Approximate values from a learned model for possibly hypothetical materials (not first-principles results)

ML-r2SCAN+rVV10 run on Ca2GaTe4Y (P2/m) finished: Young's modulus = 65 GPa